Output of a DFT surrogate (not simulated directly)

When Rb₂KP (space group P6₃/mmc) (at 300 K) is calculated with ML-r2SCAN+rVV10, the lattice thermal conductivity along the c axis is 0.76 W/m·K.